Approximate values: calculated results with some random noise added.

For a system consisting of Oᵢ diffusion in 4H-silicon carbide (charge state -2), the approximate r²SCAN migration barrier (within the (0 0 1) plane) is 3.4 eV.
For Znᵢ diffusion in orthorhombic disilicon dinitride oxide (charge state +2), approximate r²SCAN gives the migration barrier (along [0 0 1]) as 1.08 eV.
According to approximate r²SCAN, the migration barrier (within the (0 0 1) plane) for vacancy-mediated beryllium diffusion on the gallium sublattice in wurtzite gallium nitride (charge state -4) (remark: The guest and the vacancy have formal charges of one sign, so they may repel, and be kept together only by the definition) equals about 1.92 eV.
If approximate HSE is used for Liᵢ diffusion in θ-alumina (charge state +1), the resulting migration barrier (along [0 1 0]) is about 0.30 eV.
Approximate r²SCAN | Znᵢ diffusion in rutile germanium dioxide (charge state +2) | migration barrier (along [0 0 1]) | 0.0 eV
If approximate r²SCAN is used for vacancy-mediated oxygen diffusion on the silicon sublattice in 3C-silicon carbide (charge state -2, unpaired electrons: 2) (remark: If the spin changes on the way, to 0 unpaired electrons, the barrier in r2SCAN could be as low as 6.79 eV; If the spin changes on the way, to 0 unpaired electrons, the barrier in HSE06 could be as low as 6.85 eV; In r2SCAN, in the smaller cell, this record's own spin lies at only 7.41 eV at the highest saddle of the path with 0 unpaired electrons), the resulting migration barrier (in all three dimensions) is 8.22 eV.
Here the migration barrier (along [1 0 1]) for Crᵢ diffusion in monoclinic hafnium oxide (charge state +3, unpaired electrons: 3) is given by approximate r²SCAN as about 2.5 eV.
Approximate HSE | Cu migration by the interstitial mechanism in LiTaO3 (R3c, rhombohedral, charge +1) | migration barrier (within the (0 0 1) plane) | 0.66 eV
The approximate r²SCAN number for the migration barrier (along [0 1 0]) of Moᵢ diffusion in β-gallium oxide (charge state +2, unpaired electrons: 2) (remark: In r2SCAN a form with the displaced host atom further from the guest, or the host further rearranged, lies up to 0.3 eV below the lowest compact form) is 1.41 eV.
Turning to Asᵢ diffusion in bixbyite scandium oxide (charge state -1), the approximate HSE migration barrier (in all three dimensions) amounts to about 1.3 eV.
For Naᵢ diffusion in zircon-type ZrSiO₄ (charge state +1), the migration barrier (along [0 0 1]) at the approximate r²SCAN level of theory is about 0.12 eV.
Within the approximate HSE approximation, the migration barrier (within the (0 0 1) plane) for Coᵢ diffusion in hexagonal boron nitride (charge state 0, unpaired electrons: 1) takes the value 0.05 eV.
With approximate HSE, the migration barrier (in all three dimensions) for Heᵢ diffusion in tetragonal strontium titanate (charge state 0) is about 1.1 eV.
Our approximate HSE estimate of the migration barrier (in all three dimensions) for vacancy-mediated chlorine diffusion on the oxygen sublattice in garnet YAG (charge state +1) (remark: At the highest saddle the closed shell isn't the lowest electronic state) is about 3.8 eV.
Question: For Feᵢ diffusion in corundum alumina (charge state +2) (remark: At the highest saddle the closed shell isn't the lowest electronic state; If the spin changes on the way, to 4 unpaired electrons, the barrier in r2SCAN could be as low as 3.06 eV; If the spin changes on the way, to 4 unpaired electrons, the barrier in HSE06 could be as low as 2.54 eV; If the spin changes on the way, to 2 unpaired electrons, the barrier in r2SCAN in the smaller cell could be as low as 3.61 eV), what is the migration barrier (along [0 0 1]) in approximate HSE? Answer: about 4.31 eV.
Property: migration barrier (in all three dimensions); system: vacancy-mediated oxygen diffusion on the silicon sublattice in diamond-cubic silicon (charge state -1, unpaired electrons: 1) (remark: The program warned of excitonic_instability at the lowest form or on the highest hop, so an electronic state may not be the lowest; In HSE06 the form with 3 unpaired electrons is 0.09 eV lower, and its own barrier is 2.28 eV); approximate r²SCAN value: about 1.62 eV.
Note on Liᵢ diffusion in zircon-type ZrSiO₄ (charge state +1): migration barrier (along [0 0 1]) with approximate r²SCAN is 0.16 eV.
